Estimated by a model fitted to DFT

## CdCl2(0001) [R-3m] with a Cr2AlC(0001) [P6_3/mmc] overlayer
ML-estimated r2SCAN+rVV10 results
remark: this method failed a lab check: work of separation
work of separation: 0.68 J m-2

## YNiSb(110) [F-43m] with a Pd3B(001) [Pnma] overlayer
ML-estimated r2SCAN+rVV10 results
remark: this method failed a lab check: work of separation
work of separation: 2.62 J m-2

## Ag2BaGeS4(100) [I-42m] with an Ag3PSe4(010) [Pmn2_1] overlayer
ML-estimated r2SCAN+rVV10 results
work of separation: 0.46 J m-2

## CuScO2(11-20) [P6_3/mmc] with a MgGeP2(001) [I-42d] overlayer
ML-estimated r2SCAN+rVV10 results
work of separation: 1.47 J m-2

## NiTe2(0001) [P-3m1] with a LuPd(110) [Pm-3m] overlayer
ML-estimated r2SCAN+rVV10 results
work of separation: 1.99 J m-2

## Zr5Te4(110) [I4/m] with a Co2B(101) [I4/mcm] overlayer
ML-estimated r2SCAN+rVV10 results
work of separation: 2.25 J m-2

## SnO2(110) [P4_2/mnm] with a Nb(100) [Im-3m] overlayer
ML-estimated r2SCAN+rVV10 results
remark: this method failed a lab check: work of separation
work of separation: 3.5 J m-2

## BaTiO3(010) [Amm2] with a TmOI(001) [P4/nmm] overlayer
ML-estimated r2SCAN+rVV10 results
work of separation: 0.3 J m-2

## HgCdTe2(112) [P-4m2] [zincblende (110)] with a HfSi(110) [Pnma] overlayer
ML-estimated r2SCAN+rVV10 results
remark: this method failed a lab check: work of separation
work of separation: 1.16 J m-2

## BN(0001) [P6_3/mmc] with a V3B4(110) [Immm] overlayer
ML-estimated r2SCAN+rVV10 results
remark: this method failed a lab check: work of separation
work of separation: 0.78 J m-2

## CaGeN2(110) [I-42d] with a La2SiO5(100) [P2_1/c] overlayer
ML-estimated r2SCAN+rVV10 results
work of separation: 1.4 J m-2

## P-3m1 ZrTe2(0001) on P3121 BiPO4(0001)
ML-estimated r2SCAN+rVV10 results
remark: this method failed a lab check: work of separation
work of separation: 0.26 J m-2

## TiSi2(010) [Cmcm] with a Mo2C(111) [Pbcn] overlayer
ML-estimated r2SCAN+rVV10 results
work of separation: 4.3 J m-2

## SrTl(111) [Pm-3m] with a NbGa3(101) [I4/mmm] overlayer
ML-estimated r2SCAN+rVV10 results
work of separation: 1.99 J m-2

## Bi2Se3(0001) [R-3m] with a NbAu2(10-10) [P6/mmm] overlayer
ML-estimated r2SCAN+rVV10 results
remark: this method failed a lab check: work of separation
work of separation: 2 J m-2

## Ta(110) on OsB2(110)
ML-estimated r2SCAN+rVV10 results
remark: this method has passed no lab check, and failed one on pairs that react
work of separation: 5.38 J m-2

## Ba3In2O6(001) [I4/mmm] with a Pd4Se(110) [P-42_1c] overlayer
ML-estimated r2SCAN+rVV10 results
remark: this method failed a lab check: work of separation
work of separation: 1.46 J m-2

## Pm-3m Sr3SnO(100) on Pnma Ru2Si(001)
ML-estimated r2SCAN+rVV10 results
work of separation: 2.12 J m-2

## BaS3(101) [P-42_1m] with an AlAs(111)A [F-43m] overlayer
ML-estimated r2SCAN+rVV10 results
work of separation: 0.71 J m-2

## P213 FeSi(110) on F-43m NbFeSb(110)
ML-estimated r2SCAN+rVV10 results
work of separation: 4.11 J m-2

## Fe2O3(0001) [R-3c] with an InP(111)B [F-43m] overlayer
ML-estimated r2SCAN+rVV10 results
work of separation: 1.47 J m-2

## CuAl(10-1) [C2/m] with a Pd(100) [Fm-3m] overlayer
ML-estimated r2SCAN+rVV10 results
work of separation: 4.48 J m-2

## CuInO2(11-20) [R-3m] with a LaH2(110) [Fm-3m] overlayer
ML-estimated r2SCAN+rVV10 results
remark: this method failed a lab check: work of separation
work of separation: 2.48 J m-2

## Cmcm Pd3S(001) on P4/mmm CoPt(001)
ML-estimated r2SCAN+rVV10 results
work of separation: 3.57 J m-2